Formula & Symmetry & Functional & Remark & Result \\
\hline
CaHCl bilayer & - & ML-r2SCAN+rVV10 & this method failed a lab check & W_sep 0.363 J/m² \\
In1 Ni1 Te2 & I-42d, No. 122 & ML-r2SCAN+rVV10 & - & αV/3 at 300 K 7.9 ppm/K \\
AuCu on Ge(110) & - & ML-r2SCAN with HSE06 band edges & this method failed a lab check & n-type Schottky barrier 0.62 eV \\
HfC on InP(100) & - & ML-r²SCAN & - & interface energy per unit area 0.62 J/m² \\
a-Hf0.8Sc0.2O1.9 on GaN & - & ML-r2SCAN with hybrid band edges & a learned potential made the glass; this method failed a lab check & conduction band lineup (Hf0.8Sc0.2O1.9 measured from GaN) 1.86 eV \\
Ca3 O6 Se1 & R-3, No. 148 & ML-r²SCAN & - & heat of formation -2.41 eV/atom \\
P4 Ru4 W5 & I4/m, No. 87 & ML-r²SCAN & - & plasma frequency ωp 2.78 eV \\
Hg1 Ra1 S4 Sn1 & R3, No. 146 & ML-r2SCAN+rVV10 & without LO-TO splitting & highest-frequency Γ mode without LO–TO splitting 378 cm^-1 \\
trigonal CaO2H2(0001)/6H SiC(0001)B & - & ML-r2SCAN+rVV10 with HSE06 band edges & - & valence band lineup (CaO2H2 measured from SiC) -3.71 eV \\
AlP/Al0.0625Ga0.9375As0.375P0.625 on GaAs(001) & - & ML-HSE06 with spin–orbit coupling & this method failed a lab check & conduction band lineup (Al0.0625Ga0.9375As0.375P0.625 measured from AlP) 0.53 eV \\
1L Bi2Te3 supported on HfSiS & - & ML-r2SCAN+rVV10 with HSE06 band edges & this method failed a lab check & n-type Schottky barrier -0.31 eV \\
ScGe on ZnS(001) & - & ML-r²SCAN & - & interface energy per unit area -1.00 J/m² \\
Cu3Au(111) on Al-ended LiAlO2(101) (γ-LiAlO2 structure) & - & ML-r2SCAN+rVV10 & this method failed a lab check & ideal work of separation 1.23 J/m² \\
Cr2O5 & Fdd2 & ML-r²SCAN & without LO-TO splitting & highest-frequency Γ mode without LO–TO splitting 1082 cm^-1 \\
In0.375Al0.625As0.625Sb0.375/In0.125Al0.875As0.4375Sb0.5625 on GaAs0.25Sb0.75(001) & - & ML-HSE06 with spin–orbit coupling & this method failed a lab check & valence band lineup (In0.375Al0.625As0.625Sb0.375 measured from In0.125Al0.875As0.4375Sb0.5625) 0.03 eV \\
Mo1 S4 Zr1 & Cmm2, No. 35 & ML-HSE & - & estimated energy gap 0.98 eV \\